Estimates, from a fitted model

# ML-estimated bulk modulus B [GPa]; ML-estimated Debye temperature [K]; ML-estimated mean atomic volume [Å³]; ML-estimated thermal conductivity [W/(m K)]; ML-estimated indentation hardness [GPa]
tetragonal IrMoO4 (I4_1md) | 267 452 10.95 8.4 13.1
monoclinic CaH4SeO6 (C2/c) | 40.4 355 10.91 1.39 1.60
V5N6 | 265 765 9.11 14.7 15.5
hexagonal ReRuNiFe (P6_3/mmc) | 269 420 12.66 29.1 4.54
Fe0.98Co0.02 | 160 464 11.79 73 2.44
NaMgO2 | 91 646 10.82 8.1 4.13
GdFeGe | 83 300 18.96 6.4 5.4
Pd0.67S1.25O0.75 | 27.1 228 18.29 7.2 3.31
YEu2TaO6 | 136 389 14.08 2.49 8.7
AlTaS4 | 39.2 268 21.1 2.65 2.92
Mg3(AsS4)2 | 35.9 308 22.1 2.27 2.33
cubic Mg0.71Fe1.29SiO4 (Fd-3m) | 185 667 9.80 4.16 11.4
MnN0.9506Ta0.0194 | 172 609 9.35 22.8 9.9
Ni2FeGa | 162 324 11.93 41.7 2.29
Y3MnPt5 | 146 243 18.69 7.1 5.9
Sm1.85Bi0.15Ir2O7 | 197 383 12.46 3.12 11.2
Mg2.99Nd0.01Sb1.6Bi0.4 | 41.5 210 26.5 1.27 0.62
NaP3 | 18.6 278 23.3 3.14 2.48
Cs2HgP4C4 | 13.4 121 29.7 1.54 1.83
Na2TmIn | 32.8 206 26.9 18.9 0.96
NaSr2Si3HO9 | 72 479 12.98 1.58 5.6
GdSi4 | 95 419 18.47 16.6 6.1
Bi3Cl15ReTe5 | 15.4 138 30.1 0.52 0.92
CsCrO2 | 64 291 17.67 2.66 5.9
KFeAs | 35.2 242 23.4 4.98 2.65
cubic In1.9Sn0.1O3.104 (Ia-3) | 177 417 12.86 7.7 8.7
cubic Cu2SeBr6 (Fm-3m) | 18.4 148 27.5 0.91 1.13
Be4Ge2H2O9 | 78 627 9.44 7.3 8.6
Pd23B6 | 186 277 12.96 50 5.2
K3HfFe8 | 50.0 247 19.90 9.6 3.82
Mo3Sb4.03Te2.97 | 97 275 23.1 3.25 4.27
HfSe | 141 337 19.07 6.5 5.1